Estimated by a model fitted to DFT

{"compound": "monoclinic ZrO₂", "system": "substitutional S impurity at the O site complexed with Ni at an interstitial site", "method": "surrogate HSE06", "E_b for neutral defects (positive if bound) [eV]": 0.56}
{"compound": "SnO", "space_group": "P4/nmm", "system": "Mn migration by the interstitial mechanism, tetragonal, charge +2", "method": "surrogate r2SCAN", "migration barrier [eV]": 0.62}